Formula, Symmetry, Method, Remark, Result
Ho2Ga5Hg3Rh3(101) slab, Pmm2, ML-r2SCAN, -, work function Φ 4.1 eV
"amorphous B-Fe-Co-Nb (29 at.% Fe, 13 at.% Co and 9 at.% Nb, balance B)", -, ML-r2SCAN, a learned potential made the glass, density ρ 7.0 g/cm^3
Ac3Mn2Ge7, Cmmm, ML-r2SCAN, -, predicted Eg 0.0 eV
RbB4CN3, C2/c, ML-r2SCAN, -, K0 86 GPa
V8Cr4Ga3Sn, F-43m, ML-r2SCAN, -, unscreened plasma frequency 2.0 eV
ZnAl3Ga5TiO15, C2/m, ML-r2SCAN, -, total (electronic + ionic) dielectric constant 18
C36H29N3O8, P1, ML-r²SCAN+rVV10, -, predicted Eg 2.2 eV
Ge2N2Ba, P63/mmc, ML-r2SCAN, -, K0 78 GPa
Cs2RbZn3F9, R-3m, ML-r²SCAN+rVV10, -, G 32 GPa
TiCu2Al in contact with Si(110), -, ML-r²SCAN with HSE06 band edges, this method failed a lab check, n-type Schottky barrier 0.4 eV
RbMgAuSe2, Cmme, ML-r²SCAN+rVV10, -, electron effective mass m* 0.4 m₀
amorphous Sr41Al27Si24Ti8 oxynitride with 34% N, -, ML-r2SCAN, a learned potential made the glass, ΔE_form -2.5 eV per atom
"amorphous AlBON (46.8 at.% Al, 1.9 at.% B, 7.7 at.% O and 43.6 at.% N)", -, ML-r²SCAN+rVV10, a learned potential made the glass, E-modulus 229 GPa
Tc2P(0001) slab, P63/mmc, ML-LDA, -, work function Φ 5.4 eV
Ta5H8BrIN2OS, P-1, ML-r²SCAN+rVV10, -, G 19 GPa
F3Te2, R32, ML-r2SCAN, -, formation energy per atom -1.5 eV per atom